Crystal; Space group; Functional; Remark; Result
triclinic ScMnTl2H4I16; P-1, triclinic; ML-r²SCAN+rVV10; -; E_f -0.5 eV/atom
monoclinic In2HfI6; P21/c, monoclinic; ML-r²SCAN+rVV10; -; effective mass of holes 1.2 mₑ
melt-quenched amorphous Ti0.57Nb0.25Al0.09Ga0.09Ox; -; ML-r²SCAN with HSE06's shift; "a learned potential made the glass; this method failed a lab check"; predicted Tauc optical gap 4.1 eV
triclinic Ba6Al4Ge3Te2S12; P1, triclinic; ML-r2SCAN; -; ion-clamped dielectric constant (r²SCAN) 5.7